Estimated by a model fitted to DFT

{"compound": "α-quartz SiO2", "system": "Sn_Si-Zn_Si complex", "method": "ML-HSE06", "neutral-state association energy [eV]": 0.56}
{"compound": "crystalline InGaZnO4, with Ga and Zn ordered in rows", "system": "interstitial Be directly beside Ga on the Zn sublattice", "method": "surrogate HSE06", "association energy for Ga_Zn(+1) + Be_i(+2) + 2 e⁻ → Ga_Zn–Be_i(+1) [eV]": -0.63}
{"compound": "wurtzite GaN", "system": "nearest-neighbour pair of a vacancy on the Ga sublattice and substitutional Si on the Ga site", "method": "estimated HSE06", "binding energy (positive if they attract) (between neutral defects) [eV]": 2.66}
{"compound": "β-Si3N4", "system": "Ga on Si's site next to interstitial O", "method": "ML-HSE06", "binding energy (attraction positive) for Ga_Si(0) + O_i(0) → Ga_Si–O_i(0) [eV]": 0.49}
{"compound": "HfZrO4", "space_group": "Pc", "system": "Y occupying one Hf site adjacent to Mn substituting for Hf, an ordered alloy", "method": "ML-predicted HSE06", "energy gain upon Mn_Hf(-3) + Y_Hf(-1) → Mn_Hf–Y_Hf(-4) [eV]": -0.37}
{"compound": "zircon, ZrSiO4", "system": "La in place of one Si atom next to a Cl interstitial", "method": "surrogate HSE06", "binding energy (positive if they attract) (La_Si(+1) + Cl_i(+1) → La_Si–Cl_i(+2)) [eV]": 0.62}
{"compound": "monoclinic ZrO2", "system": "Ag_Zr substitution next to a hydrogen atom at an interstitial site", "method": "estimated HSE06", "pair binding energy at total charge +2 [eV]": 0.21}
{"compound": "4H-SiC", "system": "F_C-Mg_Si pair", "method": "estimated HSE06", "binding energy for E_F pinned at mid-gap [eV]": 3.4}
{"compound": "rhombohedral LaAlO3", "system": "Re_La-Sc_Al complex", "method": "ML-HSE06", "pair binding energy for a Fermi level at mid-gap [eV]": 0.26}
{"compound": "polar orthorhombic HfO2", "system": "1NN complex of a single Al atom replacing Hf with a single O interstitial", "method": "ML-HSE06", "binding energy (positive if they attract) (Al_Hf(0) + O_i(+2) → Al_Hf–O_i(+2)) [eV]": 1.23}
{"compound": "α-quartz GeO2", "space_group": "P3121", "system": "Si_Ge-Zr_Ge complex", "method": "surrogate HSE06", "binding energy of the neutral pair [eV]": 0.06}
{"compound": "diamond-cubic Ge", "space_group": "Fd-3m", "system": "Mn interstitial beside a Cr interstitial", "method": "surrogate HSE06", "binding energy with the Fermi level at the conduction band's bottom [eV]": 0.93}
{"compound": "α-Al2O3", "space_group": "R-3c", "system": "S at an O site beside N in place of one O atom", "method": "ML-HSE06", "binding energy evaluated at mid-gap [eV]": 0.03}
{"compound": "2H-AlN", "system": "one Ni atom in an interstitial position with the Sc_Al substitutional defect as its nearest neighbour", "method": "ML-estimated HSE06", "E_B (neutral) [eV]": 0.33}
{"compound": "silicon", "system": "interstitial Li and interstitial Ni on neighbouring sites", "method": "ML-estimated HSE06", "equilibrium binding energy at the conduction band's bottom [eV]": 0.08}
{"compound": "cubic diamond (C)", "system": "O occupying one C site paired with the Li interstitial at nearest-neighbour distance", "method": "ML-estimated HSE06", "binding energy for O_C(0) + Li_i(+1) → O_C–Li_i(+1) [eV]": 2.09}
{"compound": "cubic BN", "system": "substitutional Ag on the B site in the first coordination shell of Sb on the B sublattice", "method": "ML-predicted HSE06", "neutral complex dissociation energy [eV]": 6.48}
{"compound": "zinc-blende GaP", "space_group": "F-43m", "system": "I-on-P substitution as a nearest neighbour of a single Cu interstitial", "method": "ML-estimated HSE06", "association energy for I_P(0) + Cu_i(-1) → I_P–Cu_i(-1) [eV]": 0.52}
{"compound": "bixbyite Y2O3", "system": "Cd replacing an Y atom beside Ag on the Y site", "method": "ML-estimated HSE06", "binding energy of the -3 complex [eV]": -0.31}
{"compound": "β-Ga2O3", "system": "hydrogen atom at an interstitial site beside a bromine atom occupying an oxygen site", "method": "ML-estimated HSE06", "binding energy for E_F pinned at mid-gap [eV]": -0.39}
{"compound": "zinc-blende InP", "system": "N at an interstitial site adjacent to interstitial Cl", "method": "ML-predicted HSE06", "stabilization energy of the pair in Cl_i(+1) + N_i(0) → Cl_i–N_i(+1) [eV]": 0.74}
{"compound": "alpha-SnO", "space_group": "P4/nmm", "system": "Fe_Sn-Y_Sn pair", "method": "ML-HSE06", "binding energy (positive if they attract) (Fe_Sn(0) + Y_Sn(+1) → Fe_Sn–Y_Sn(+1)) [eV]": 0.2}
{"compound": "2H-MoS2", "space_group": "P63/mmc", "system": "Re on Mo's site next to Sn on Mo's site", "method": "ML-HSE06", "binding energy (attraction positive) for Re_Mo(+1) + Sn_Mo(-1) → Re_Mo–Sn_Mo(0) [eV]": 0.43}
{"compound": "zinc-blende GaAs", "system": "nearest-neighbor pair of a Ni interstitial and an As atom occupying a Ga site", "method": "ML-estimated HSE06", "binding energy of the complex formed via As_Ga(+2) + Ni_i(0) → As_Ga–Ni_i(+2) [eV]": 0.16}